an ML model of a dielectric-dependent hybrid with spin–orbit coupling predicts that the junction between β-Al1.25In0.25Ga0.5O3 and β-Al0.5In0.25Ga1.25O3, coherently strained to (−201)-oriented β-Al0.25Ga1.75O3 (remark: this method failed a lab check) has a conduction band offset ΔEc (positive if lower in β-Al1.25In0.25Ga0.5O3) of -0.50 eV.

ML-r²SCAN+rVV10 predicts that triclinic La3P6HO18F2 in P-1, triclinic has a mh of 13.2 m0.

ML-r²SCAN+rVV10 predicts that Sc (0001) bonded to Si-terminated RuSi (111) (caesium chloride type) (remark: this method failed a lab check) has a work of separation (WoS) of 3.95 J m⁻².

ML-DFT-PBEsol predicts that AgFeSnTe4 in I-4 has a modulus of rigidity of 13.7 GPa.

ML-hybrid DFT (HSE06) gives nitrogen on the oxygen site (N(O)) in tetragonal SnSm2PtO5 in P4/mbm, tetragonal (remark: further charges may be stable; 4f levels left out) an ε(0/-1) − Ev of 0.71 eV.

ML-DFT (r2SCAN) gives niobium on the zirconium site (Nb(Zr)) in monoclinic zirconia (ZrO2) in P2_1/c, monoclinic (remark: further charges may be stable) an ε(0/-1) − Ev of 4.29 eV.

ML-r²SCAN+U predicts that MnGa(AsF6)F6 in P1 has an effective mass of electrons of 9.3 m0.

ML-DFT (r2SCAN) gives a (100) slab of orthorhombic LaAuAl in Pnma, orthorhombic a work function of 2.28 eV.

ML-r²SCAN+rVV10 gives monoclinic Sn2Ge2SeS3 in Pm, monoclinic (at 300 K) a κL (isotopically pure) of 2.35 W/m·K.

ML-r²SCAN+rVV10 with HSE06 band edges gives the D03 LaMg3 (111)/matlockite-type PbBrF (001) interface (remark: this method failed a lab check) a Schottky barrier height for electrons of 0.02 eV.

ML-DD-RSH-CAM predicts that a nitrogen vacancy (V(N)) in monoclinic Sr3Ca2Si2N6 in C2/c, monoclinic (remark: further charges may be stable) has an ε(+1/0) − Ev of 3.10 eV.

ML-DFT (r2SCAN) gives trigonal Ca2Y4Ga6Rh3 in P-31m, trigonal a ΔHf of -0.73 eV per atom.

ML-DFT (r2SCAN) gives a neutral O vacancy in GaTi3O8 in Immm (O-rich) a ΔEf of -0.45 eV.

ML-DFT (r2SCAN) gives HfO2 with a largely disordered Ag3Zr metal gate, with 7 O/nm² at the interface (remark: a learned potential made the glass; this method failed a lab check) an effective metal work function of 4.33 eV.

ML-HSE06 with spin–orbit coupling gives the junction between GaSb0.5As0.5 and InP, coherently strained to (001)-oriented GaAs (remark: this method failed a lab check) a conduction band offset ΔEc (positive if lower in GaAs0.5Sb0.5) of -0.32 eV.

ML-r²SCAN+rVV10 gives AuNb2S4 in P3m1 a Drude plasma frequency of 2.47 eV.

ML-HSE06 with spin–orbit coupling gives In0.25Ga0.75As0.3125Sb0.6875/GaSb on InAs(001) (remark: this method failed a lab check) a valence band offset ΔEv (positive if lower in GaSb) of -0.11 eV.

ML-DFT (r2SCAN) gives Mo4SiP in P4/mcc an incompressibility of 256 GPa.

ML-DFT (r2SCAN) predicts that Sr2Mg2Al2MoRu in I-4m2 has an incompressibility of 44.0 GPa.

ML-DFT (r2SCAN) predicts that triclinic LiSeTe4·H2Te in P-1, triclinic (remark: without LO-TO splitting) has a highest Γ-point phonon frequency of 2009 cm^-1.

ML-r²SCAN+rVV10 gives P4/mmm MnPt(110) on Pnma GdScO3(001) (remark: this method failed a lab check) a work of interfacial separation of 1.92 J m⁻².

ML-r²SCAN+rVV10 predicts that amorphous C21Si52B16N11 at 2.914 g/cm³ (remark: a learned potential made the glass) has a Young's modulus of 235 GPa.

ML-r²SCAN+U predicts that triclinic MgIn(BiO3)2 in P-1, triclinic has an incompressibility of 116 GPa.

ML-DFT (r2SCAN) gives Al2O3 with a crystalline MoTiN2 metal gate, with 7 O/nm² at the interface (remark: a learned potential made the glass; this method failed a lab check) an effective metal work function of 6.16 eV.

ML-DFT (r2SCAN) predicts that ZrO2 with a Tl3Lu metal gate (remark: a learned potential made the glass) has a work of adhesion Wad for rigid separation of 1.78 J m⁻².

ML-DFT (r2SCAN) predicts that Ca5In8Sb7Pd7 in I-4m2 has a modulus of rigidity of 27.9 GPa.

an ML model of the study of adsorption in HSE06+D4 (starting from r²SCAN's structures) predicts that a (001) slab of tetragonal Ta5C2As in I4/mcm, tetragonal has a HSE06-D4 Ead of H of -1.24 eV.

ML-DFT (r2SCAN) predicts that PdMg(TeO4)2 in P21/c has an incompressibility of 127 GPa.

ML-HSE06 with spin–orbit coupling predicts that the junction between Mg0.5Hg0.5Te and Al0.625In0.375Sb, coherently strained to (001)-oriented Zn0.1875Cd0.8125Te (remark: this method failed a lab check) has a valence band offset ΔEv (positive if lower in In0.375Al0.625Sb) of -0.54 eV.

ML-r²SCAN+rVV10 with HSE06 band edges predicts that Rh(001) on CaZrO3(001) (orthorhombic perovskite structure) has a Schottky barrier height for electrons of 2.27 eV.

ML-DFT (r2SCAN) gives a (221) slab of cubic La3Tl in Pm-3m, cubic a specific surface energy of 0.81 J m⁻².

ML-r²SCAN, quasi-harmonic to first order predicts that tetragonal MnVN2 in P4/mmm, tetragonal has a mean linear thermal expansion coefficient at room temperature from r2SCAN of 9.2 10⁻⁶/K.